MnZn4Re2SnO12 (C2/m, No. 12) by ML-r2SCAN => magnetisation 0.020 T